Estimated by a model fitted to DFT

| crystal | symmetry | case | functional | result |
|---|---|---|---|---|
| rock-salt MgO | - | Cu interstitial in charge state -1 | ML-estimated r2SCAN | migration barrier 0.76 eV |
| GaN | P63mc | diffusing Mo interstitials carrying total charge +4, wurtzite | estimated HSE06 | activation energy for migration 1.88 eV |
| CaF2 | Fm-3m | Si migration by the vacancy mechanism, fluorite-type, on Ca's site, paired with a vacancy of Ca, charge 0 | ML-r2SCAN | migration barrier 2.02 eV |
| ZrO2 | P42/nmc | vacancy-mediated Sn_Zr (V_Zr partner) with charge -4, tetragonal | ML-predicted r2SCAN | kinetic barrier to long-range diffusion 2.94 eV |
| α-quartz SiO2 | - | interstitial C atoms, q = +2 | ML-HSE06 | migration barrier 1.54 eV |
| wurtzite AlN | - | Ag_i(0) | ML-predicted r2SCAN | long-range migration barrier 0.47 eV |
| wurtzite ZnO | - | substitutional Br on the O sublattice diffusing with a O vacancy in charge state +3 | ML-predicted HSE06 | diffusion barrier 1.72 eV |
| TiSi2 | - | vacancy-assisted La on Ti sites (with V_Ti), C54 | ML-estimated r2SCAN | rate-limiting migration barrier 4.02 eV |